The following values are all machine-learning estimates of the named functional's results, rather than calculations or measurements. Some random noise has been added.

For the Ru_i defect at the interface of BaSi on Si(001) (remark: an idealized interface), we find the ML-r2SCAN dopant segregation energy (best interface site relative to the semiconductor interior, negative if the interface is preferred) to be -0.9 eV.
The ML-r2SCAN minimum segregation energy (interface minus semiconductor interior, at the most favourable site) for a single N atom replacing Si at the Y<sub>2</sub>Au/Si(001) interface (remark: an idealized interface) is -3.7 eV.
What does ML-r2SCAN give for the segregation energy of substitutional C at the interface of Rh<sub>2</sub>Ge on Si(001) (remark: an idealized interface)? -0.22 eV.
ML-r2SCAN segregation energy (negative when the best interface site is more stable than a site inside the semiconductor) for the Rh<sub>2</sub>Si/SiGe(001) interface with one Sc atom in an interstitial position (remark: an idealized interface): -2.8 eV.
With the ML-r2SCAN functional, the interface segregation energy for one Pd atom in an interstitial position at the interface that Ge(110) forms with Zr<sub>5</sub>Si<sub>3</sub> (Mn5Si3 type) (remark: an idealized interface) works out to about -1.8 eV.
The value we adopt for the ML-r2SCAN segregation energy per dopant atom of C at an interstitial site at the Ge(001) face beneath a layer of Sc<sub>5</sub>Pb<sub>3</sub> (remark: an idealized interface) is -3.09 eV.
Note that the ML-r2SCAN minimum segregation energy (interface minus semiconductor interior, at the most favourable site) for Sn at a site normally held by Si at the buried interface of VGe<sub>2</sub> (CrSi2 type)-covered SiGe(110) (remark: an idealized interface) is -0.5 eV.
As for the P_Si substitutional defect at the Sc (hcp)/SiGe(001) interface (remark: an idealized interface), the bulk-to-interface transfer energy (dopant energy at the best interface site minus that in the semiconductor) with ML-r2SCAN comes out at -1.4 eV.
For Al substituting for Si located at the Si(001)/a-Ga<sub>0.7</sub>La<sub>0.3</sub>O<sub>1.5</sub> boundary (remark: an idealized interface; a learned potential made the glass), ML-r2SCAN gives the minimum segregation energy (interface minus semiconductor interior, at the most favourable site) as about -0.8 eV.
The short answer is that the ML-r2SCAN interface segregation energy (referenced to the dopant inside the semiconductor, negative if the best interface site attracts it) for interstitial Mo at the buried interface of WC-covered Si(111) (remark: an idealized interface) is about -2.9 eV.
Note that the ML-r2SCAN minimum segregation energy (interface minus semiconductor interior, at the most favourable site) for C<sub>49</sub>-TiSi<sub>2</sub> on Ge(111) with S substituting for Ge at the interface (remark: an idealized interface) is about -4.0 eV.
Turning to the Zn-on-Ge substitution at the interface between Ti (hcp) and Ge(110) (remark: an idealized interface), the ML-r2SCAN solute segregation energy (energy with the dopant at its preferred interface site less that with it in the semiconductor) amounts to -1.4 eV.
Note on the LaGe/Si(001) interface with an interstitial Ta atom (remark: an idealized interface): segregation energy (dopant energy at the best interface site minus that inside the semiconductor) with ML-r2SCAN is -2.0 eV.
Checked the ML-r2SCAN segregation energy per dopant atom for the Cu_i defect placed at the NiGe (MnP type)-on-Si(111) interface (remark: an idealized interface) and got about -1.44 eV.
For a single H interstitial at the interface of Si(111) with an overlayer of Sc<sub>5</sub>Si<sub>3</sub> (remark: an idealized interface), the best-site segregation energy at the ML-r2SCAN level of theory is about -1.2 eV.
